Estimates, from a fitted model

For each compound: ML-estimated fundamental band gap [eV]; ML-estimated θ_D [kelvin]; ML-estimated highest phonon frequency [cm^-1]; ML-estimated thermal conductivity [W m⁻¹ K⁻¹]
EuMo2Ni2O9 2.28, 374, 935, 2.89
LiLuS2 3.70, 305, 331, 3.52
WO2.5F0.5 [Pm-3m, no. 221] 3.44, 337, 994, 10.9
Mg0.98Ba0.02F2 12.10, 594, 531, 12.9
As2Ce8S15 2.11, 280, 342, 1.09
Hg0.43Cd0.57Te 0.50, 146, 155, 1.06
Ca1.92Sr0.08GeS4 2.96, 307, 425, 1.93
Ge0.1W0.9S2 1.94, 255, 473, 38.7
Si0.927Ge0.103Te 1.01, 226, 380, 1.84
CsRe(SO4)2 2.17, 225, 1247, 2.50
In2FeS3.3Se0.7 1.30, 240, 361, 2.07
CsNb3SCl7 1.21, 206, 465, 1.06
Br5CdRb3 4.46, 129, 166, 0.65
CsTl0.9I2.97Br0.03 1.96, 94.9, 127, 0.253
Li2Sb2GeS6 [Cc] 2.06, 242, 435, 1.14
BaFBiS2 1.16, 210, 328, 1.21
AsMnS3 2.10, 251, 410, 2.80
K3Mn4Sb2 0.83, 217, 259, 3.01
In1.96Sc0.04MnNiO6 1.61, 448, 651, 3.41
CuIn0.9Al0.1Se2 1.11, 226, 299, 3.22
Ba2As2Se4.8S0.2 1.50, 188, 311, 0.58
Cs0.75Rb0.25FeSe2 0.94, 159, 296, 1.46
SrTi0.94Mn0.06O3 2.96, 522, 628, 7.9
Cd0.02Zn0.98Se 2.63, 274, 217, 9.5
BCe0.98S3Yb0.02 2.25, 304, 816, 1.62
Cr2Hg9K6Se27Sn6 1.61, 140, 282, 0.482
Eu2Li2O15Ta4Te 2.72, 388, 862, 2.40
FeH2 2.41, 640, 1640, 21.1
CaNO2Sb 2.77, 327, 966, 3.18
Sr2Mn0.4Zn1.6O5 1.91, 398, 707, 2.12
Zr0.97Se1.75S0.25 1.09, 225, 297, 4.13
GaSe3Sn 1.67, 187, 292, 1.20